Output of a DFT surrogate:

When hexagonal YGaGe (yttrium gallium germanide) (space group #187) is calculated with ML-r²SCAN, the interband ε2 (1.5 eV) is 30.
When AlAs0.75Sb0.25/In0.0625Al0.9375P on In0.25Ga0.75As(110) is calculated with ML-HSE06 + SOC, the predicted first layer's gap is 1.5 eV.